| compound | symmetry | case | method | remark | result |
|---|---|---|---|---|---|
| In1 O8 Rb1 W2 | P-3m1, No. 164 | - | ML-r²SCAN | without LO-TO splitting | top optical phonon 1027 cm-1 |
| β-gallia-structured Ga<sub>2</sub>O<sub>3</sub>(100) covered by Ba(110) | - | - | ML-r²SCAN+rVV10 with HSE06 band edges | - | electron barrier -0.3 eV |
| Ag-Ge-In glass (38 at.% Ge and 21 at.% In, balance Ag) | - | - | ML-r²SCAN+rVV10 | a learned potential made the glass | Young's modulus 52 GPa |
| Fr2 O13 Ti6 | P-1, No. 2 | - | ML-r²SCAN | - | static permittivity 26 |
| Ga3 Mg2 S11 Sr4 | P1, No. 1 | - | ML-r²SCAN | - | hole mass 5 m_e |
| Na4TiV2SnIr2Se12 | P21/c | - | ML-r²SCAN | - | energy of formation -1.0 eV/atom |
| Al | - | dilute Ge solute | ML-r²SCAN | - | heat of solution from its element 0.7 eV |
| Os3Lu on amorphous Al2O3 | - | - | ML-r²SCAN | a learned potential made the glass | unrelaxed work of separation 2.7 J/m² |
| (100) Fe2 Hf1 Sc1 surface | Fm-3m, No. 225 | - | ML-r²SCAN | - | adsorption energy of H by r2SCAN -0.9 eV |
| amorphous Zr45Mo20Hf24Ir11 | - | - | ML-r²SCAN | a learned potential made the glass | formation energy -0.1 eV/atom |
| La<sub>3</sub>Lu deposited on a-SiO<sub>2</sub> | - | - | ML-r²SCAN | a learned potential made the glass | unrelaxed work of separation 3.2 J/m² |
| Cr1 K2 O4 Sc1 | P2/m, No. 10 | - | ML-r²SCAN+U | - | shear modulus 75 GPa |
| (010) Bi2 Ni1 Sr1 Ti1 surface | P2<sub>1</sub>/m, No. 11 | - | ML-r²SCAN+rVV10 | - | surface energy 0.9 J/m2 |
| Bi4 Co3 N1 O9 | R32, No. 155 | - | ML-r²SCAN, quasi-harmonic to first order | - | mean linear thermal expansion at 300 K by r2SCAN 8 10⁻⁶/K |
| Nb<sub>2</sub>O<sub>5</sub>(111) covered by CuAu(101) | - | - | ML-r²SCAN+rVV10 | this method failed a lab check | work of separation 0.7 J/m² |
| Ba1 Fe2 In1 O5 | Pmma, No. 51 | - | ML-r²SCAN+U | - | energy of formation -2.0 eV/atom |